Surrogate-model predictions

Task: estimate the ML-predicted HSE06 result for interstitial carbon paired with interstitial chromium in Si.
Answer: binding energy (positive if they attract) (Fermi level at the valence band's top) 0.99 eV

Task: estimate the estimated HSE06 result for aluminum-site silicon paired with aluminum-site tin in AlN.
Answer: binding energy (positive if they attract) (Si_Al(-1) + Sn_Al(-1) → Si_Al–Sn_Al(-2)) 1.04 eV

Task: estimate the ML-HSE06 result for Se on O's site next to a vacancy of O in HfO2 (Pca21).
Answer: binding energy (positive if they attract) (between neutral defects) 0.6 eV

Q: What does ML-estimated HSE06 give for silicon-site boron paired with carbon-site barium in 4H-SiC (P63mc, hexagonal)?
A: The binding energy (positive if they attract) (B_Si(-1) + Ba_C(0) → B_Si–Ba_C(-1)) is 2.09 eV.